Machine-learning estimates, not calculations

Compound; Symmetry; Case; Method; Binding energy Eb (energy released on pairing) for neutral defects [eV]
monoclinic HfO2; P21/c; Be on Hf's site next to interstitial N; ML-estimated HSE06 hybrid DFT; 4.81